- Sn5Pd5Ti4Ca (R3m): ML-r2SCAN meta-GGA ωp 1.11 eV
- Au48Zn16La7Sr (Cmce): ML-r2SCAN meta-GGA ωp 3.53 eV
- YPd6As4 (P-6m2): ML-r2SCAN meta-GGA ωp 3.31 eV
- Hf2NPd (Fm-3m): ML-r2SCAN meta-GGA ωp 4.63 eV